ML-r2SCAN gives Ba₅Hf₂N₆ in C2/c a hole mass of 4.0 m_e. ML-r²SCAN+rVV10 predicts that C₉H₈I₂O₇ in Fdd2 has a hole mass of 5.7 m_e.